GeSeS in Cmce by ML-HSE => predicted band gap 2.2 eV